Surrogate-model predictions

Calculations on the Co(0001) (P63/mmc)/AgCl(100) (Fm-3m) interface with ML-estimated r²SCAN+rVV10 (remark: this method failed a lab check: work of separation) yield a work of separation W_sep of 1.2 J/m².
With ML-estimated r²SCAN+rVV10, we obtain for P21/m ZrTe3(10-1) on Pnma Pd3B(001) a work of separation W_sep of 1.57 J/m².
With ML-estimated r²SCAN+rVV10, we obtain for the Ti2GaN(0001) (P63/mmc)/CrI3(0001) (R-3) interface (remark: this method failed a lab check: work of separation) a work of separation W_sep of 1.79 J/m².
With ML-estimated r²SCAN+rVV10, we obtain for P-3m1 Ta2C(0001) on P63/mmc Ti2AlN(0001) a work of separation W_sep of 6.14 J/m².
With ML-estimated r²SCAN+rVV10, we obtain for the Co(111) (Fm-3m)/MoO2(010) (P21/c) interface a work of separation W_sep of 2.02 J/m².
Calculations on P42/mnm RuO2(100) on Cmcm Y3Ge4(001) with ML-estimated r²SCAN+rVV10 yield a work of separation W_sep of 3.12 J/m².
With ML-estimated r²SCAN+rVV10, we obtain for Cr(110) on Sr-terminated SrSnO3(010) (remark: this method failed a lab check: a work of adhesion's change between two substrates) a work of separation W_sep of 1.43 J/m².
With ML-estimated r²SCAN+rVV10, we obtain for the PdHg(101) (P4/mmm)/CrB4(001) (Pnnm) interface a work of separation W_sep of 2.45 J/m².
Calculations on the Ru2Si(100) (Pnma)/SiGe(110) (F-43m) interface with ML-estimated r²SCAN+rVV10 (remark: this method failed a lab check: work of separation) yield a work of separation W_sep of 4.16 J/m².
Calculations on the Co(10-10) (P63/mmc)/GaAs(110) (F-43m) interface with ML-estimated r²SCAN+rVV10 (remark: this method failed a lab check: work of separation) yield a work of separation W_sep of 2.11 J/m².
With ML-estimated r²SCAN+rVV10, we obtain for the TlBr(110) (Pm-3m)/HgCdTe2(112) (P-4m2) [zincblende (110)] interface a work of separation W_sep of 0.33 J/m².
With ML-estimated r²SCAN+rVV10, we obtain for the PdAs2(100) (Pa-3)/InAs(100) (F-43m) interface (remark: this method failed a lab check: work of separation) a work of separation W_sep of 1.36 J/m².
With ML-estimated r²SCAN+rVV10, we obtain for P21/c Co2Al9(001) on R-3m CuCrO2(01-12) (remark: this method failed a lab check: work of separation) a work of separation W_sep of 1.88 J/m².
With ML-estimated r²SCAN+rVV10, we obtain for the PrB6(111) (Pm-3m)/WB2(10-12) (P63/mmc) interface a work of separation W_sep of 2.45 J/m².
Calculations on the RbNdS2(10-11) (R-3m)/BAs(110) (F-43m) interface with ML-estimated r²SCAN+rVV10 yield a work of separation W_sep of 0.44 J/m².
With ML-estimated r²SCAN+rVV10, we obtain for the NiS(02-21) (R3m)/Ti2GaC(0001) (P63/mmc) interface a work of separation W_sep of 4.42 J/m².